* RbLaO2(0001) [R-3m] on a BiVO4(110) [C2/c] substrate: ML-r²SCAN+rVV10 with HSE06 band edges valence offset (film less substrate) 1.47 eV
* InSe(0001) [R3m] on a Si2N2O(110) [Cmc21] substrate: ML-r²SCAN+rVV10 with HSE06 band edges valence offset (film less substrate) 1.14 eV
* InP(110) [F-43m] on an AlInN2(100) [Pmc21] [wurtzite (11-20)] substrate, coincidence cell 2: ML-r²SCAN+rVV10 with HSE06 band edges valence offset (film less substrate) 0.92 eV
* C2/m As2Te3(201) on F-43m GaAs(100), fit 2: ML-r²SCAN+rVV10 with HSE06 band edges valence offset (film less substrate) -0.29 eV